Surrogate-model predictions

| formula | system | functional | remark | result |
|---|---|---|---|---|
| wurtzite AlN | defect pair of P incorporated on the N sublattice and Zn incorporated on the Al sublattice (P_N–Zn_Al) | ML-predicted HSE06 | - | association energy (P_N⁺² + Zn_Al⁰ → (P_N–Zn_Al)⁺², energy released on pairing) 2.01 eV |
| zinc-blende GaAs | defect pair of Se incorporated on the As sublattice and Ti incorporated on the Ga sublattice (Se_As–Ti_Ga) | ML-predicted HSE06 | shallow levels aren't counted | ε(+1/0) − Ev 1.33 eV |
| 3C-SiC | vacancy-mediated Zn diffusion on the C sublattice, q = -2 | ML-estimated r2SCAN | - | migration barrier 4.88 eV |
| cubic Sc₂O₃ | defect pair of Ta incorporated on the Sc sublattice and Ti incorporated on the Sc sublattice (Ta_Sc–Ti_Sc) | ML-HSE06 | shallow levels aren't counted | ε(+3/+2) − Ev 3.57 eV |